Estimated by a model fitted to DFT

compound, functional, remark, work of separation W_sep [J/m²]
film of CaCd2Sb2(0001) (P-3m1) on CaI2(0001) (P-3m1), surrogate r2SCAN+rVV10, -, 0.2
film of TbMg(110) (Pm-3m) on DyNiSb(110) (F-43m), surrogate r2SCAN+rVV10, this method failed a lab check: work of separation, 1.9
film of Hf2Ge(211) (I4/mcm) on Lu(10-11) (P63/mmc), surrogate r2SCAN+rVV10, -, 3
film of V2AlC(0001) (P63/mmc) on Y4C5(010) (Pbam), surrogate r2SCAN+rVV10, -, 4.6
Ga(010)/C54-type TiSi2(010) stack, surrogate r2SCAN+rVV10, "this method has passed no lab check, and failed one on pairs that react", 2.1
film of WC(10-11) (P-6m2) on TmMg(100) (Pm-3m), surrogate r2SCAN+rVV10, -, 3.6
film of YB2(10-10) (P6/mmm) on SrSi6N8(010) (Imm2), surrogate r2SCAN+rVV10, this method failed a lab check: work of separation, 3.2
film of Ti5Se4(100) (I4/m) on BeS(100) (F-43m), surrogate r2SCAN+rVV10, this method failed a lab check: work of separation, 0.8
film of ZnSnSb2(110) (I-42d) on CdTe(110) (F-43m), surrogate r2SCAN+rVV10, -, 0.9
film of PtCoO2(0001) (R-3m) on TiIr3(111) (Pm-3m), surrogate r2SCAN+rVV10, -, 6.4
I4/mcm Hf2Ge(112) on Fd-3m LuIr2(111), surrogate r2SCAN+rVV10, -, 5.2
Pb(001) on Al2O3(01−12) (corundum structure), surrogate r2SCAN+rVV10, this method failed a lab check: a work of adhesion's change between two substrates, 0.4
film of TiAl3(101) (I4/mmm) on Hf5Te4(110) (I4/m), surrogate r2SCAN+rVV10, -, 1.7
P42/mnm NiF2(100) on Fm-3m K2O(110), surrogate r2SCAN+rVV10, -, 1.3
film of Cr3Si(111) (Pm-3n) on Pd2Si(0001) (P-62m), surrogate r2SCAN+rVV10, -, 4.9
film of VTc(111) (Pm-3m) on PtCoO2(0001) (R-3m), surrogate r2SCAN+rVV10, -, 6.4
film of As(0001) (R-3m) on Nb3S4(11-20) (P63/m), surrogate r2SCAN+rVV10, -, 0.5
film of Pt(111) (Fm-3m) on Mg3Sb2(0001) (P-3m1), surrogate r2SCAN+rVV10, this method failed a lab check: work of separation, 2.5
film of Ir(100) (Fm-3m) on MgCu2(100) (Fd-3m), surrogate r2SCAN+rVV10, -, 4.3
film of NiTe2(0001) (P-3m1) on Zr2InN(10-10) (P63/mmc), surrogate r2SCAN+rVV10, -, 1.3
film of Pt6Si5(001) (P21/m) on Ho(0001) (P63/mmc), surrogate r2SCAN+rVV10, -, 4.3
film of SrMg(100) (Pm-3m) on TaAs2(20-1) (C2/m), surrogate r2SCAN+rVV10, -, 2.1
film of Nd(0001) (P63/mmc) on Si3Ge(112) (P-4m2) [diamond structure (110)], surrogate r2SCAN+rVV10, this method failed a lab check: work of separation, 2.8
film of TaIrTe4(001) (Pmn21) on Ru5Si3(110) (Pbam), surrogate r2SCAN+rVV10, -, 1.5